# Neural-network predictions for possibly hypothetical materials

Task: estimate the ML-r2SCAN+rVV10 result for amorphous Cu oxynitride with 49% N (remark: a learned potential made the glass).
Answer: density (d) 5.5 g/cm^3

Q: What does ML-r2SCAN+rVV10 give for amorphous As$_{33}$Ge$_{11}$Te$_{56}$ (remark: a learned potential made the glass)?
A: The density (d) is 5.3 g/cm^3.